These calculated values have been blurred a little, so none is exact

| Formula | Space group | Case | Functional | Remark | Result |
|---|---|---|---|---|---|
| HfSiO4 | I41/amd | nearest-neighbour pair of P at a site normally held by Si and the F_O substitutional defect | approximate HSE06 | - | depth of the 0/-4 level below the CBM 0.17 eV |
| β-Ga2O3 | - | substitutional S on the O site directly beside Zn at a site normally held by Ga | approximate HSE06 | - | E_C − ε(+1/-1) 2.37 eV |
| diamond cubic Si | - | substitutional Au on the Si site and a single Na interstitial side by side | approximate HSE06 | - | CBM-referenced depth of ε(-1/-2) 0.52 eV |
| germanium | - | vacancy on the Ge site | approximate HSE06 | - | distance of the -2/-3 level below the conduction band 0.5 eV |
| Hf0.5Zr0.5O2 in hafnia's polar orthorhombic form, with Hf and Zr in alternate (001) planes | - | F atom occupying an O site next to F on the O site | approximate HSE06 | - | ε(+2/-2) measured down from the conduction band edge 0.16 eV |
| quartz (SiO2) | P3221 | first-neighbour pair formed by a single Al atom replacing Si and the H interstitial | approximate HSE06 | - | energy of the +1/0 transition below the conduction band bottom 7.68 eV |
| sinoite (Si2N2O) | - | complex of a vacant O site and a H_i interstitial | approximate HSE06 | the atom fills the vacancy | ε(+1/-1) measured down from the conduction band edge 2.68 eV |
| monoclinic ZrO2 | - | nearest-neighbor pair of Y on the Zr site and Mg replacing a Zr atom | approximate HSE06 | the host may rearrange around Mg_Zr–Y_Zr(+1) | +1/0 thermodynamic level below the CBM 4.38 eV |
| polar orthorhombic HfO2 | - | vacancy on the O site beside Zr substituting for Hf | approximate HSE06 | - | -1/-2 thermodynamic level below the CBM 0.5 eV |
| hexagonal La2O3 | - | Zr_La-V_La complex | approximate HSE06 | the host may rearrange around Zr_La–v_La(0) | 0/-2 thermodynamic level below the CBM 3.77 eV |